All values below are estimates from a machine-learned model of what the named method would give, not calculations or measurements. Some random noise has been added.

For the binding energy (neutral pair relative to its separate neutral parts, positive if bound) for rutile GeO2 containing As on the O sublattice and an extra Co atom between lattice sites as nearest neighbours, the ML-estimated HSE06 value is 2.5 eV.
Evaluating the neutral binding energy (referenced to the two isolated neutral defects, positive if pairing is favoured) for an extra Li atom between lattice sites as a nearest neighbour of the Au_i defect in Al2O3 (C2/m) with ML-estimated HSE06 gives about 3.1 eV.
For θ-Al2O3 with the W_Al substitutional defect sitting right next to interstitial Au (remark: all defects neutral), we find the ML-estimated HSE06 binding energy to be about 0.8 eV.
The ML-estimated HSE06 number for the binding energy (energy released when two neutral defects form a neutral pair) of a pair of adjacent defects in zinc-blende ZnS comprising the S monovacancy and C at a site normally held by S is about 3.5 eV.
Note that the ML-estimated HSE06 neutral binding energy (referenced to the two isolated neutral defects, positive if pairing is favoured) for a defect pair in HfSiO4 (I41/amd) with one Bi atom in place of a host O atom next to a single Bi atom replacing Hf is 5.8 eV.
Estimated binding energy (drop in energy from two distant neutral defects to one neutral pair) for the Br_Se substitutional defect and the Mn_Mo substitutional defect side by side in monolayer MoSe2 (ML-estimated HSE06): 1.0 eV.
In this work, the binding energy (neutral pair relative to its separate neutral parts, positive if bound) for a pair of adjacent defects in polar orthorhombic HfO2 comprising H at an interstitial site and the Mn interstitial at the ML-estimated HSE06 level is 0.95 eV.
For the binding energy (energy released when two neutral defects form a neutral pair) for AlN with the C-on-N substitution sitting right next to the Cr_i defect, the ML-estimated HSE06 value is 5.46 eV.
This section concerns Au at a site normally held by Al and one vanadium atom in an interstitial position on neighbouring sites in α-Al2O3, whose defect-pair binding energy (all species neutral, positive for attraction) in ML-estimated HSE06 is about 6.7 eV.
Note on the nearest-neighbour pair of Y on the La sublattice and one Sc atom in an interstitial position in rhombohedral LaAlO3: binding energy (drop in energy from two distant neutral defects to one neutral pair) with ML-estimated HSE06 is about 2.5 eV.
Checked the ML-estimated HSE06 complex binding energy (sum of the two neutral formation energies minus that of the neutral pair) for a pair of adjacent defects in MoS2 (P63/mmc) comprising an interstitial Ru atom and an interstitial Mn atom and got 1.6 eV.
We consider one Cl atom adsorbed on the sheet next to an added B atom on top of the layer in monolayer MoSe2, for which the ML-estimated HSE06 binding energy (energy released when two neutral defects form a neutral pair) is 2.32 eV.
The predicted pair dissociation energy (energy needed to split the neutral pair into isolated neutral defects) for Y at a site normally held by La in the first coordination shell of a vacancy left by a missing O atom in hexagonal La2O3, using ML-estimated HSE06, is about 0.7 eV.
Property: defect-defect binding energy; system: a pair of adjacent defects in Y2O3 (Ia-3) comprising the F interstitial and substitutional Nb on the Y site (remark: all defects neutral); ML-estimated HSE06 value: 5.2 eV.
Question: For Ti on the Mo sublattice in the first coordination shell of a single Co interstitial in bulk 2H-MoS2, what is the binding energy (neutral pair relative to its separate neutral parts, positive if bound) in ML-estimated HSE06? Answer: 1.6 eV.
At the ML-estimated HSE06 level, the pair dissociation energy (energy needed to split the neutral pair into isolated neutral defects) for substitutional P on the Se site and one Pd atom adsorbed on the sheet in adjacent positions in the monolayer MoSe2 lattice is 2.28 eV.
In this work, the binding energy for a defect pair in rutile GeO2 with the O interstitial next to one Al atom in place of a host Ge atom (remark: all defects neutral) at the ML-estimated HSE06 level is 0.55 eV.
[ML-estimated HSE06] The binding energy (separated minus paired, all defects neutral) for the first-neighbour pair formed by Re occupying one Zn site and an extra Li atom between lattice sites in ZnTe (F-43m) is 1.2 eV.
